Machine-learning estimates, not calculations

At the estimated r2SCAN+rVV10 level, α-Ti3SiC2 (0001)/hexagonal GaN (0001)A (remark: this method failed a lab check: work of separation) shows a work of separation of 4.61 J/m^2. At the estimated r2SCAN+rVV10 level, tetragonal Ti5Se4 (110)/orthorhombic AlInN2 (010) [wurtzite (10-10)] (remark: this method failed a lab check: work of separation) shows a work of separation of 1.5 J/m^2. At the estimated r2SCAN+rVV10 level, Cd(0001) on CeO2(111) (fluorite structure) (remark: this method failed a lab check: a work of adhesion's change between two substrates) shows a work of separation of 0.79 J/m^2. According to estimated r2SCAN+rVV10, P63mc Ru7B3(10-10) on Pnma NiSi(001) has a work of separation of 4.19 J/m^2. At the estimated r2SCAN+rVV10 level, rhombohedral Sr2NI (11-20)/orthorhombic BaCl2 (001) shows a work of separation of 0.56 J/m^2. According to estimated r2SCAN+rVV10, I4/mcm Zr2Ni(211) on I4/m Ti5Te4(110) has a work of separation of 1.91 J/m^2. According to estimated r2SCAN+rVV10, hexagonal WN (0001)/trigonal AlPO4 (0001) (remark: this method failed a lab check: work of separation) has a work of separation of 2.23 J/m^2. At the estimated r2SCAN+rVV10 level, cubic PtP2 (110)/spinel Co3O4 (110) shows a work of separation of 2.22 J/m^2. At the estimated r2SCAN+rVV10 level, P-6m2 ZrTe(10-10) on P21/c LaTaO4(100) (remark: this method failed a lab check: work of separation) shows a work of separation of 0.48 J/m^2. At the estimated r2SCAN+rVV10 level, hexagonal Hf5Ge3 (0001)/cubic SrF2 (111) (remark: this method failed a lab check: work of separation) shows a work of separation of 1 J/m^2. At the estimated r2SCAN+rVV10 level, Cmcm VB(001) on P63/mmc Mg(0001) shows a work of separation of 2.74 J/m^2. According to estimated r2SCAN+rVV10, tetragonal TaTe4 (100)/cubic V3Ge (110) has a work of separation of 2.84 J/m^2. At the estimated r2SCAN+rVV10 level, bcc Nb (110)/orthorhombic GeSe (001) (remark: this method failed a lab check: work of separation) shows a work of separation of 2.77 J/m^2. According to estimated r2SCAN+rVV10, tetragonal Y2Ge2O7 (001)/tetragonal Na2HgO2 (001) has a work of separation of 0.88 J/m^2. At the estimated r2SCAN+rVV10 level, Be(0001) on In2O3(11−20) (corundum structure) (remark: this method failed a lab check: a work of adhesion's change between two substrates) shows a work of separation of 2.17 J/m^2. At the estimated r2SCAN+rVV10 level, hexagonal AuSn (10-11)/β′-NbRu (111) shows a work of separation of 3.34 J/m^2.